Surrogate-model predictions

Within ML-r2SCAN+rVV10, LiZn(100) grown on HfIr3(100) is found to have a work of separation of 3.87 J/m². Within ML-r2SCAN+rVV10, niobium(111) grown on tungsten diboride (0001) is found to have a work of separation of 4.74 J/m². Within ML-r2SCAN+rVV10, actinium dihydride (110) grown on Sr2GeSe4(010) (remark: this method failed a lab check: work of separation) is found to have a work of separation of 1.7 J/m². Within ML-r2SCAN+rVV10, Nb2AlC(0001) grown on gadolinium aluminate (110) (remark: this method failed a lab check: work of separation) is found to have a work of separation of 2.14 J/m². Within ML-r2SCAN+rVV10, iridium(111) grown on HoHg(111) is found to have a work of separation of 3.9 J/m². Within ML-r2SCAN+rVV10, Ti3AlC(100) grown on Ta2GaC(0001) is found to have a work of separation of 4.5 J/m². Within ML-r2SCAN+rVV10, HfRu(111) grown on zirconium tritelluride (001) is found to have a work of separation of 2.33 J/m². P4/mmm NbRu(110) on P42/mnm CrO2(110) was studied in ML-r2SCAN+rVV10, where its work of separation equals 3.47 J/m². Within ML-r2SCAN+rVV10, Ir3Si(110) grown on titanium dioxide (110) (P42/mnm) (remark: this method failed a lab check: work of separation) is found to have a work of separation of 1.47 J/m². SrPd2(100) grown on cobalt monoboride (210) was studied in ML-r2SCAN+rVV10, where its work of separation equals 2.88 J/m². LaCu2(10-11) grown on chromium(110) was studied in ML-r2SCAN+rVV10, where its work of separation equals 2.75 J/m². Within ML-r2SCAN+rVV10, dinickel silicide (100) grown on silica(110) (I-42d) (remark: this method failed a lab check: work of separation) is found to have a work of separation of 1.75 J/m². vanadium monoboride (111) grown on lanthanum oxytelluride (101) was studied in ML-r2SCAN+rVV10 (remark: this method failed a lab check: work of separation), where its work of separation equals 1.02 J/m². Within ML-r2SCAN+rVV10, P63/mmc Cd(0001) on P-3m1 BaMg2As2(0001) (remark: this method failed a lab check: work of separation) is found to have a work of separation of 0.77 J/m². Within ML-r2SCAN+rVV10, LaZn(111) grown on palladium(100) is found to have a work of separation of 3.9 J/m². tetragonal yttrium disilicide (101) grown on CuAl(10-1) was studied in ML-r2SCAN+rVV10, where its work of separation equals 2.01 J/m². dinickel silicide (100) grown on YZn(111) was studied in ML-r2SCAN+rVV10, where its work of separation equals 3.54 J/m². P21/m MoTe2(001) on Im-3m Nb(110) was studied in ML-r2SCAN+rVV10, where its work of separation equals 1.76 J/m². Within ML-r2SCAN+rVV10, iridium trifluoride (10-14) grown on SrGd2O4(001) is found to have a work of separation of 2.79 J/m². Within ML-r2SCAN+rVV10, strontium pyroniobate (010) grown on cubic lead titanate (100) is found to have a work of separation of 1.32 J/m². Within ML-r2SCAN+rVV10, PtAl(100) grown on nickel monoboride (111) is found to have a work of separation of 2.63 J/m². Within ML-r2SCAN+rVV10, CuZn(110) bonded to V-ended vanadium aluminum carbide (0001) (remark: this method has passed no lab check, and failed one on pairs that react) is found to have a work of separation of 4.09 J/m². vanadium dihydride (110) grown on tungsten carbide (10-10) was studied in ML-r2SCAN+rVV10, where its work of separation equals 4.32 J/m². P6/mmm YSi2(10-10) on I-4 ZnAl2Te4(100) was studied in ML-r2SCAN+rVV10 (remark: this method failed a lab check: work of separation), where its work of separation equals 0.23 J/m².